Estimates from a network trained on simulations (not simulated directly)

ML-r2SCAN meta-GGA run on BiNbO5 (bismuth niobium oxide) (space group P1, No. 1) finished: shear modulus = 52 GPa
ML-r2SCAN+rVV10 run on Ba2SbO2SI (space group P21/m) finished: hole mass = 2.23 m_e
ML-HSE06 + spin-orbit coupling run on In0.625Al0.375As0.9375Sb0.0625/HgMgSe (Hg fraction 0.3125) heterostructure grown on ZnTe(110) (remark: this method failed a lab check) finished: hole barrier from the first layer into the second = 1.06 eV
ML-r2SCAN meta-GGA run on intermetallic Ti5WPd4 (space group P4/mmm, No. 123) finished: formation energy = -0.44 eV/atom
ML-r2SCAN meta-GGA run on Ta36TlSi17C18 (space group P-6m2, No. 187), (11-20) surface finished: adsorption energy of HCOO by r2SCAN = -3.26 eV
ML-r2SCAN meta-GGA run on intermetallic Ba2RhZn4 (space group R3m, No. 160) finished: shear modulus = 13.4 GPa
ML-r2SCAN meta-GGA run on Ru alloyed with V (T = 650 K) finished: free energy of segregation to grain boundaries = -0.18 eV
ML-r2SCAN meta-GGA run on Sc2Zr3Si4 (scandium zirconium silicide) (space group P1, No. 1), (010) surface finished: work function = 4.21 eV
ML-r2SCAN meta-GGA run on Sc2Ni4SnAs3 (scandium nickel tin arsenide) (space group I4/mmm, No. 139) finished: estimated band gap = 0.00 eV
ML-r2SCAN+rVV10 run on bilayer PbBi2S4 (remark: this method failed a lab check) finished: work of separation = 0.280 J/m²
ML-r2SCAN meta-GGA run on Al7NiAg24Ge16 (aluminum nickel silver germanide) (space group P-3m1, No. 164), (01-12) surface finished: adsorption energy of H by r2SCAN = -0.16 eV
ML-r2SCAN meta-GGA run on amorphous Ti49Hf30Al21 oxide (remark: a learned potential made the glass) finished: static dielectric constant = 20.7
ML-r2SCAN meta-GGA run on Ag2CuMgF6 (silver copper magnesium fluoride) (space group P2_1/c, No. 14) finished: electron effective mass = 20.5 m_e
ML-r2SCANh run on Tb4Fe2O9 (terbium iron oxide) (space group P2_1/c, No. 14) (remark: without LO-TO splitting) finished: highest zone-center phonon = 765 cm-1
ML-GGA-PBEsol run on intermetallic Sc3Pd (space group Cmcm, No. 63) finished: formation energy = -0.44 eV/atom
ML-r2SCAN meta-GGA run on Ti2NCl2 MXene finished: estimated band gap = 0.00 eV
ML-HSE06 hybrid DFT run on Na4Ca2MnSbO8 (space group Cc, No. 9) finished: formation energy = -2.06 eV/atom
ML-r2SCAN+U and HSE06 run on Gd2Cr2NiP4O17 (space group P2_1/c, No. 14) finished: electronic permittivity = 3.21
ML-r2SCAN+rVV10 run on Ga3SbAs2 (space group C222_1, No. 20) finished: shear modulus = 42.0 GPa
ML-r2SCAN meta-GGA run on intermetallic Ca3Mg2Ag (space group Cmmm, No. 65), V_Ag^{0} defect, Ag-rich finished: formation energy = 0.78 eV
ML-r2SCAN meta-GGA run on Sc4Nb2In3C3 (space group C2/c) finished: plasma frequency = 2.89 eV
ML-r2SCAN meta-GGA run on Ti6Co2As (titanium cobalt arsenide) (space group P2_1/c, No. 14) finished: formation energy = -0.39 eV/atom
ML-r2SCAN with HSE06 band edges run on Cs3Y(PO4)2 (space group P21), N on O's site, in the growth that favours it most (remark: further charges may be stable) finished: formation energy with Fermi level in mid gap = 1.81 eV
ML-r2SCAN meta-GGA run on TaNi4Zn (space group F-43m) finished: estimated band gap = 0.00 eV